crystal, space group, functional, estimated SOC-corrected minimum direct gap [eV]
thallium potassium neptunium oxide (Tl3K2NpO6), C2/m, ML-r2SCAN, 0.83
sodium barium rhenium oxide (NaBa2ReO6), Fm-3m, ML-HSE06, 3.40
zinc phosphide (ZnP2), Cmmm, ML-HSE06, 1.64
NbBiO4, Pna21, ML-HSE06, 3.99
ordered Hg0.5Cd0.5S, P-4m2, ML-HSE06, 1.20
cesium lithium telluride (CsLiTe), C2/m, ML-r²SCAN+rVV10, 2.58
Li2RaSrBr6, R3, ML-HSE06, 5.58
Sn4GeSe6, Cc, ML-r²SCAN+rVV10, 0.94
Ba2Sn(C2O4)2, C2/c, ML-r2SCAN, 3.45
Be4GeN4, P4_2/nmc, ML-r2SCAN, 3.47
gold indium selenide (AuInSe2), P2/c, ML-r2SCAN, 1.01
titanium beryllium copper oxide (TiBeCu2O5), Pca2_1, ML-GW (G0W0 from r²SCAN), 2.44
C4H4CuIN2O, P-1, ML-r²SCAN+rVV10, 0.84
Mg6PdO8, Fm-3m, ML-GW (G0W0 from r²SCAN), 4.84
sodium gold fluoride (NaAuF4), Pca2_1, ML-HSE06, 4.40
ZnAl2Te2S2, C2, ML-r²SCAN+rVV10, 2.20
GeHg2F8, P21, ML-HSE06, 3.51
Cs2MgH4F10, P2_1/c, ML-r2SCAN, 6.54
In3AsS3, P-42m, ML-HSE06, 1.33
thallium protactinium fluoride (Tl2PaF7), C2/c, ML-r2SCAN, 3.21
manganese gold chloride (MnAu2Cl8), I422, ML-HSE06, 2.05
MgBeTe2, I-42d, ML-GW (G0W0 from r²SCAN), 3.42
RhTe6Cl3, R-3c, ML-HSE06, 1.69
K3Ag3W2O6F6, R-3, ML-HSE06, 4.20
potassium strontium uranium sulfide (K2Sr2US6), C2/m, ML-HSE06, 2.28
TlGaTeO6, P-31c, ML-HSE06, 2.12
K2TiH2F8, P21/c, ML-HSE06, 7.13
Ag2HgGeTe3S, Cm, ML-HSE06, 0.55
Ga2Si5Ag3P8, P21/m, ML-HSE06, 0.68
radium cadmium arsenide (Ra2CdAs2), Ibam, ML-r²SCAN+rVV10, 0.89
Ca9Al9B7O33, Cm, ML-HSE06, 5.81
lithium thorium bromide (Li2ThBr6), Fm-3m, ML-r²SCAN+rVV10, 4.08